Machine-learning estimates for materials that may not exist (not simulated directly):

SrGa2S4(112) surface (No. 70)
functional: ML-r²SCAN
surface energy: 0.50 J/m^2